Approximate values from a learned model:

[ML-DFT (r2SCAN)] MnPdH in F-43m, cubic: C12 = 109 GPa
[ML-DFT (r2SCAN)] AuCrS2 in P-6m2, hexagonal: C12 = 39 GPa
[ML-r²SCAN+U] SrNb6Cd3H2O18 in P21/m, monoclinic: C12 = 95 GPa
[ML-DFT (r2SCAN)] Sc4Si2C in I4/mmm: C12 = 39 GPa
[ML-DFT (r2SCAN)] Ca2LaZn6 in P6/mmm: C12 = 44 GPa
[ML-DFT (r2SCAN)] Mo6CO2Cl3 in C2/m, monoclinic: C12 = 28 GPa
[ML-DFT (r2SCAN)] Ag3Ga3Al2 in P-1, triclinic: C12 = 63 GPa
[ML-DFT (r2SCAN)] Ag2BeSiO4 in P1, triclinic: C12 = 109 GPa
[ML-DFT (r2SCAN)] FeCu2AgAu2 in C2/m, monoclinic: C12 = 126 GPa
[ML-r²SCAN+U] Y4Sc6Cd5O20 in Fd-3m, cubic: C12 = 114 GPa
[ML-r²SCAN+rVV10 and r²SCAN] Ba4OCl6 in P63, hexagonal: C12 = 27 GPa
[ML-DFT (r2SCAN)] CaP in P-62m, hexagonal: C12 = 37 GPa
[ML-DFT (r2SCAN)] Li4EuLu3Se8 in Pnma: C12 = 28 GPa
[ML-DFT (r2SCAN)] Zn2GaRh8 in P4/n, tetragonal: C12 = 180 GPa
[ML-r²SCAN+rVV10] MgGa4S7 in Pc, monoclinic: C12 = 23 GPa
[ML-DFT (r2SCAN)] NPd3Sn in C2/c, monoclinic: C12 = 128 GPa
[ML-DFT (r2SCAN)] Hf2Zr4AuC3S in Amm2, orthorhombic: C12 = 105 GPa
[ML-DFT (r2SCAN)] Sc2NiIrIn4 in Amm2, orthorhombic: C12 = 108 GPa
[ML-r²SCAN+rVV10] Ca6Sb3P in P21/c: C12 = 28 GPa
[ML-DFT (r2SCAN)] Ba6Sr2HfZr3Bi4O24 in R-3, rhombohedral: C12 = 88 GPa
[ML-DFT (r2SCAN)] Ta4Mg3Pd in P4/mmm, tetragonal: C12 = 79 GPa
[ML-DFT (r2SCAN)] Sc6CuS5 in C2/m, monoclinic: C12 = 53 GPa
[ML-r²SCAN+rVV10] TlV2Te4 in C2/m, monoclinic: C12 = 22 GPa
[ML-DFT (r2SCAN)] Sr6Ca2TiGe3O16 in P21/c, monoclinic: C12 = 63 GPa
[ML-DFT (r2SCAN)] Sr2Pt4Ge3Sb in P-4m2, tetragonal: C12 = 64 GPa
[ML-DFT (r2SCAN)] IrTaCu2Si4 in P4mm, tetragonal: C12 = 136 GPa
[ML-DFT (r2SCAN)] Sr2In3Sn in Cm, monoclinic: C12 = 30 GPa
[ML-DFT (r2SCAN)] Ti3Ni2Mg2 in I4/mmm, tetragonal: C12 = 50 GPa
[ML-DFT (r2SCAN)] Ti2Nb4Ni3P6 in I4/mmm, tetragonal: C12 = 147 GPa
[ML-DFT (r2SCAN)] TlCr2Mn3S8 in Cm, monoclinic: C12 = 29 GPa
[ML-DFT (r2SCAN)] H3GaB6SO12 in R3m, rhombohedral: C12 = 52 GPa
[ML-DFT (r2SCAN)] Ta28Fe3Co7Si12 in R3m, rhombohedral: C12 = 148 GPa